Estimated by a model fitted to DFT

Formula & Theory & Ideal work of separation [J/m^2] \\
\hline
MgSe$_{2}$(100) on hexagonal CdS(10$\bar{1}$0) & ML-estimated r²SCAN+rVV10 & 0.56 \\
YB$_{6}$(110) on RuAl(110) & ML-estimated r²SCAN+rVV10 & 3.88 \\
YbIn(110) on YbHg(100) & ML-estimated r²SCAN+rVV10 & 1.92 \\
Ru(0001) on MgCu$_{2}$(111) & ML-estimated r²SCAN+rVV10 & 4.14 \\
HfSi(001) on Pb(100) & ML-estimated r²SCAN+rVV10 & 1.47 \\
Nb$_{2}$C(201) on TiRu(100) & ML-estimated r²SCAN+rVV10 & 5.23 \\
Pm-3m TiRu(110) on P42/mnm V8N(100) & ML-estimated r²SCAN+rVV10 & 6.01 \\
Pt(111) on HfRu(111) & ML-estimated r²SCAN+rVV10 & 4.79 \\